Output of a DFT surrogate for known or invented materials.

Tl2WO4 (C2) by ML-r2SCAN+rVV10 => hole effective mass 2.0 m_0
Bi2MgHf4Ca6SrO20 (P-1, No. 2) by ML-DFT (r2SCAN) => hole effective mass 4 m_0
NH4RbMg2Cl6 (Pc, No. 7), carriers: holes by ML-HSE06 with spin-orbit coupling where it matters, averaged at 300 K, over all directions => direction-averaged hole mass from HSE06 6 m_0
radium calcium hydride RaCa2H6 (Immm, No. 71) by ML-DFT (r2SCAN) => hole effective mass 0.6 m_0